Wherever a method is named below, the value is a machine-learned estimate of what it would give, not a calculation or measurement. Some random noise has been added.

For reference, the ML-predicted r2SCAN+rVV10 work of adhesion (energy per area to part the interface into relaxed surfaces, leaving the impurity where the energy is lower) for an overlayer of Nb(110) on TiO2-ended BaTiO3(001) (cubic perovskite structure) with 12.6 atoms/nm² of Cr at the buried interface (remark: this method failed a lab check: a work of adhesion's change between two substrates) is 3.2 J/m².
The ML-predicted r2SCAN+rVV10 functional places the relaxed interfacial work of separation for the Pt(001)/IrO2(110) (rutile structure) interface after the addition of 1 ML of H (remark: this method has passed no lab check, and failed one on pairs that react) at about 0.93 J/m².
In ML-predicted r2SCAN, the relaxed work of separation (cost per unit area of detaching the film, with the impurity on the more favourable face) associated with the interface between Li(110) and B-ended TiB2(0001) (aluminium diboride structure) containing 12.6 S atoms per square nanometre (remark: not checked against measurements) is about 0.1 J/m2.
The ML-predicted r2SCAN+rVV10 number for the work of separation (relaxed separated slabs minus the joined interface, per unit area, with the impurity on its preferred side) of TiAl(101) on anti-CdI2-type Ta2C(01-12) with 1/4 ML of B trapped beneath the film (remark: this method has passed no lab check, and failed one on pairs that react) is 4.1 J/m2.
The ML-predicted r2SCAN+rVV10 functional places the relaxed separation work (lower of the values for leaving the impurity on the film or on the substrate) for A-type sesquioxide-type La2O3(0001) coated with Cr(110), with 2.8 atoms/nm² of O at the boundary (remark: this method failed a lab check: a work of adhesion's change between two substrates) at about 1.7 J/m².
The ML-predicted r2SCAN prediction for the relaxed work of separation of W(110) on NbN(110) (rock salt structure) with B at a coverage of 2/3 ML trapped beneath the film (remark: not checked against measurements) is about 3.9 J/m².
Our ML-predicted r2SCAN estimate of the work of separation for Cr(110) deposited over Cl at a dose of 6.5e14 cm^-2 on Ta2C(0001) (anti-CdI2 structure) (remark: not checked against measurements) is 0.36 J/m².
For Fe(110)/β-NaFeO2-type MgSiN2(100) with an amount of N equivalent to 2/3 ML between film and substrate (remark: not checked against measurements), ML-predicted r2SCAN gives the work of adhesion (energy per area to part the interface into relaxed surfaces, leaving the impurity where the energy is lower) as 1.87 J/m2.
Here the relaxed work of adhesion for the Pt(001)/Pd-ended PdCoO2(0001) (delafossite structure) boundary decorated with an amount of O equivalent to 0.91 ML (remark: not checked against measurements) is given by ML-predicted r2SCAN as about 2.54 J/m2.
In the ML-predicted r2SCAN description of an overlayer of Ru(0001) on RuO2(101) (rutile structure) with a sheet density of 2.1e14 S atoms per cm² at the buried interface (remark: not checked against measurements), the work of separation is 1.42 J/m2.
Estimated work of separation (relaxed, with the impurity staying on whichever surface gives the lower energy) for Ag(111) on scheelite-type CaMoO4(112) with F at an areal density of 5.0 nm^-2 between them (remark: this method failed a lab check: a work of adhesion's change between two substrates) (ML-predicted r2SCAN+rVV10): about 1.17 J/m2.
The ML-predicted r2SCAN number for the work of separation after relaxation of the Ni(111)-on-LiTaO3(11-20) (lithium niobate structure) interface carrying 6.2e14 C atoms per square centimetre (remark: not checked against measurements) is about 0.80 J/m2.
What does ML-predicted r2SCAN give for the relaxed work of separation (impurity left on the energetically preferred surface) of K(110) in contact with Ta-ended TaN(0001) (tungsten carbide structure) across an interface containing 5.0 atoms/nm² of S (remark: not checked against measurements)? 1.2 J/m2.
